{"formula": "P-43m Cu3VSe4(100)/F-43m SiGe(110) interface", "xc": "ML-r2SCAN+rVV10", "remark": "this method failed a lab check", "work of separation W_sep [J/m2]": 0.75}
{"formula": "AlGaN2(000-1) with a LaIr2 overlayer", "xc": "ML-r2SCAN with HSE06 band edges", "remark": "this method failed a lab check", "electron Schottky barrier [eV]": 2.43}
{"formula": "(010)-oriented Zr2InSiN5 surface", "sg": "P2/c", "xc": "ML-r2SCAN+rVV10", "valence band maximum below the vacuum level [eV]": 5.19}
{"formula": "SnGdSbO6", "sg": "P2/c", "xc": "ML-DFT (r2SCAN)", "estimated band gap E_g [eV]": 3.34}